Estimated by a model fitted to DFT

ML-HSE06 predicts that a pair made of magnesium replacing hafnium and lutetium replacing hafnium in monoclinic hafnium(IV) oxide (P2₁/c) (remark: shallow levels aren't counted) has a (−1/0) level relative to the valence band maximum of 0.94 eV.
surrogate HSE06 gives Al on Ca's site next to Ti on Ca's site in CaF2 (Fm-3m) (remark: shallow levels aren't counted) a (−1/0) level relative to the valence band maximum of 8.61 eV.
surrogate HSE06 predicts that a pair made of potassium at an interstitial site and sulfur replacing oxygen in rhombohedral perovskite lanthanum aluminium oxide (remark: shallow levels aren't counted) has a (+5/+7) level relative to the valence band maximum of 0.4 eV.
ML-predicted HSE06 predicts that a pair made of the carbon self-interstitial and substitutional oxygen in carbon (C) (Fd3̄m) (remark: shallow levels aren't counted) has a (−2/−1) level relative to the valence band maximum of 5.13 eV.
surrogate HSE06 gives a pair made of nitrogen replacing phosphorus and silver replacing gallium in gallium monophosphide (GaP) (remark: shallow levels aren't counted) a (−2/−1) level relative to the valence band maximum of 0.83 eV.
surrogate HSE06 gives a pair made of tungsten replacing germanium and niobium replacing germanium in α-quartz germanium(IV) oxide (remark: shallow levels aren't counted) a (+2/+3) level relative to the valence band maximum of 2.25 eV.
ML-predicted HSE06 gives a pair made of nitrogen replacing silicon and fluorine replacing carbon in 4H-carborundum (P6₃mc) (remark: shallow levels aren't counted) a (0/+1) level relative to the valence band maximum of 2.06 eV.
ML-predicted HSE06 predicts that Mo on Ga's site next to Sr on Ga's site in β-Ga2O3 (C2/m) (remark: shallow levels aren't counted) has a (0/+1) level relative to the valence band maximum of 2.42 eV.
ML-HSE06 predicts that a pair made of zirconium replacing magnesium and hafnium replacing magnesium in magnesium monoxide (MgO) (remark: shallow levels aren't counted) has a (−1/0) level relative to the valence band maximum of 6.43 eV.
surrogate HSE06 predicts that a pair made of titanium replacing aluminum and tellurium replacing nitrogen in aluminium nitride (AlN) (remark: shallow levels aren't counted) has a (+2/+3) level relative to the valence band maximum of 0.06 eV.
ML-predicted HSE06 gives Re on Zr's site next to interstitial N in ZrSiO4 (I41/amd) (remark: shallow levels aren't counted) a (0/+1) level relative to the valence band maximum of 3.29 eV.
surrogate HSE06 predicts that Fe on Hf's site next to interstitial H in HfSiO4 (I41/amd) (remark: shallow levels aren't counted) has a (−1/0) level relative to the valence band maximum of 3.39 eV.
ML-estimated HSE06 gives a pair made of the oxygen self-interstitial and strontium replacing zirconium in baddeleyite (zirconium(IV) oxide) (remark: shallow levels aren't counted) a (−4/−2) level relative to the valence band maximum of 2.86 eV.
estimated HSE06 predicts that a pair made of copper at an interstitial site and hafnium replacing lanthanum in hexagonal lanthanum sesquioxide (P3̄m1) (remark: shallow levels aren't counted) has a (−2/0) level relative to the valence band maximum of 4.98 eV.
estimated HSE06 predicts that a pair made of an oxygen vacancy and hafnium replacing beryllium in alpha-beryllium monoxide (remark: shallow levels aren't counted) has a (−2/−1) level relative to the valence band maximum of 7.5 eV.
ML-estimated HSE06 gives a pair made of the oxygen self-interstitial and barium replacing yttrium in C-type yttrium sesquioxide (remark: shallow levels aren't counted) a (+1/+2) level relative to the valence band maximum of 0.37 eV.
surrogate HSE06 gives Mg on In's site next to interstitial O in bixbyite In2O3 (Ia-3) (remark: shallow levels aren't counted) a (+1/+2) level relative to the valence band maximum of 0.23 eV.
ML-predicted HSE06 predicts that C on Al's site next to interstitial Cu in alpha-Al2O3 (R-3c) (remark: shallow levels aren't counted) has a (−4/−3) level relative to the valence band maximum of 7.27 eV.
ML-estimated HSE06 gives a pair made of a tin vacancy and iron replacing tin in cassiterite (tin(IV) oxide) (remark: shallow levels aren't counted) a (−1/0) level relative to the valence band maximum of 1.86 eV.
ML-HSE06 predicts that Cd on Sc's site next to N on O's site in cubic Sc2O3 (Ia-3) (remark: shallow levels aren't counted) has a (+3/+4) level relative to the valence band maximum of 0.13 eV.
surrogate HSE06 gives a pair made of cadmium replacing zinc and beryllium replacing indium in indium gallium zinc oxide (InGaZnO₄) (P2/m) (alloy with ordered site occupancy) (remark: shallow levels aren't counted) a (−1/0) level relative to the valence band maximum of 0.85 eV.
ML-predicted HSE06 gives interstitial Cu next to interstitial Ni in wurtzite ZnO (P63mc) (remark: shallow levels aren't counted) a (+3/+4) level relative to the valence band maximum of 0.21 eV.
ML-predicted HSE06 gives a pair made of lithium replacing molybdenum and boron replacing molybdenum in molybdenite (moly disulfide) (P6₃/mmc) (remark: shallow levels aren't counted) a (−2/−1) level relative to the valence band maximum of 0.69 eV.
ML-predicted HSE06 predicts that N on O's site next to Y on Zr's site in HfZrO4 (Pc) (an ordered alloy) (remark: shallow levels aren't counted) has a (+3/+4) level relative to the valence band maximum of 1.25 eV.